Properties predicted by machine learning for possibly hypothetical materials (not simulated directly):

RbMgBr3 (space group C2/m) / ML-r2SCAN+rVV10 / E(VB) − E(VB−1): 0.04 eV
InTiTaO6 (space group P-31c) / ML-r²SCAN / E(VB) − E(VB−1): 0.00 eV
LaHBrF (space group R-3m) / ML-r2SCAN+rVV10 / E(VB) − E(VB−1): 0.12 eV
Li4CuI5 (space group R3m) / ML-r2SCAN+rVV10 / E(VB) − E(VB−1): 0.00 eV
LiNiAsS3 (space group P212121) / ML-r²SCAN / E(VB) − E(VB−1): 0.00 eV
monoclinic sodium hexafluoroaluminate / ML-r²SCAN / E(VB) − E(VB−1): 0.00 eV
Cs5GdMo4O16 (space group I41/a) / ML-r²SCAN / E(VB) − E(VB−1): 0.00 eV
CaZnSbH (space group P3m1) / ML-r²SCAN / E(VB) − E(VB−1): 0.00 eV
LiLuZn2Te4 (space group R3m) / ML-r2SCAN+rVV10 / E(VB) − E(VB−1): 0.00 eV
Mn2Pb2Cl9F3 (space group P21/c) / ML-r²SCAN / E(VB) − E(VB−1): 0.01 eV
Br2O5 (space group P63/mmc) / ML-r2SCAN+rVV10 / E(VB) − E(VB−1): 0.00 eV
TlAl3(BO3)4 (space group C2/c) / ML-r2SCAN+rVV10 / E(VB) − E(VB−1): 0.02 eV